Machine-learning estimates, not calculations

formula; method; remark; work per unit area to separate the interface into two free surfaces [J/m²]
LaCu2(10-11)/ZrRh3(110) junction; estimated r2SCAN+rVV10; -; 3.87
P6/mmm NbAu2(11-20) on I4/mmm In(001); estimated r2SCAN+rVV10; -; 2.36
TaNi2(001)/KAs(010) junction; estimated r2SCAN+rVV10; this method failed a lab check: work of separation; 1.38
PdCoO2(01-12)/Ni3N(10-11) junction; estimated r2SCAN+rVV10; -; 2.57
Fm-3m InTe(100) on P6/mmm ScB2(11-20); estimated r2SCAN+rVV10; -; 1.61
AuBr(001)/GaSb(100) junction; estimated r2SCAN+rVV10; -; 0.37
AgTaF6(001)/YVO4(110) junction; estimated r2SCAN+rVV10; -; 0.49
BaSnO3(100)/Ba2CaWO6(110) junction; estimated r2SCAN+rVV10; -; 3.08